Na2GaRh [P21/m]
functional: ML-DFT (r2SCAN)
optical reflectivity R at 650 nm: 52.7 %

La12Sc2Zn6GePt2 [Pmm2]
functional: ML-DFT (r2SCAN)
optical reflectivity R at 650 nm: 61.7 %

La7Co2Sn [P4/mbm]
functional: ML-DFT (r2SCAN)
optical reflectivity R at 650 nm: 58.4 %

Ti15WO32 [P-4m2]
functional: ML-DFT (r2SCAN)
optical reflectivity R at 650 nm: 18.3 %

ScAl2Si [I4/mmm]
functional: ML-DFT (r2SCAN)
optical reflectivity R at 650 nm: 58.9 %

Cu8Au2Ga [P-1]
functional: ML-DFT (r2SCAN)
optical reflectivity R at 650 nm: 80.9 %

YPtAl2 [P4/mmm]
functional: ML-DFT (r2SCAN)
optical reflectivity R at 650 nm: 56.2 %

GaAg13 [Pmn21]
functional: ML-DFT (r2SCAN)
optical reflectivity R at 650 nm: 89.3 %

GaOsB2 [Pnma]
functional: ML-DFT (r2SCAN)
optical reflectivity R at 650 nm: 42.3 %

LiCa3Sc2Pd15Au6 [Fm-3m]
functional: ML-DFT (r2SCAN)
optical reflectivity R at 650 nm: 56.1 %

Sb2Ir3Ge [P-3m1]
functional: ML-DFT (r2SCAN)
optical reflectivity R at 650 nm: 57.0 %

ScAg2Zn6 [Immm]
functional: ML-DFT (r2SCAN)
optical reflectivity R at 650 nm: 66.7 %

Sr8AgGe4Au3 [C2/m]
functional: ML-DFT (r2SCAN)
optical reflectivity R at 650 nm: 44.7 %

TaV4Mo [F-43m]
functional: ML-DFT (r2SCAN)
optical reflectivity R at 650 nm: 63.2 %

HfP2S [Pm]
functional: ML-r²SCAN+rVV10
optical reflectivity R at 650 nm: 40.2 %

Sr3Zn4 [Cmcm]
functional: ML-DFT (r2SCAN)
optical reflectivity R at 650 nm: 67.5 %

Mg6GaAg [P4/mmm]
functional: ML-DFT (r2SCAN)
optical reflectivity R at 650 nm: 84.4 %

CaTb2Rh4Sn3 [P-4m2]
functional: ML-DFT (r2SCAN)
optical reflectivity R at 650 nm: 49.2 %

Ca2HfAg2Sn2 [P3m1]
functional: ML-DFT (r2SCAN)
optical reflectivity R at 650 nm: 50.8 %

Ta2CSb2 [R-3m]
functional: ML-r²SCAN+rVV10
optical reflectivity R at 650 nm: 54.9 %

Sb6InBi [Pmm2]
functional: ML-DFT (r2SCAN)
optical reflectivity R at 650 nm: 73.7 %

La3CuBr2In3 [P-62m]
functional: ML-DFT (r2SCAN)
optical reflectivity R at 650 nm: 54.0 %

BaMg4Sn2 [P42/mnm]
functional: ML-DFT (r2SCAN)
optical reflectivity R at 650 nm: 57.7 %

YbGa5 [I4/mmm]
functional: ML-DFT (r2SCAN)
optical reflectivity R at 650 nm: 59.5 %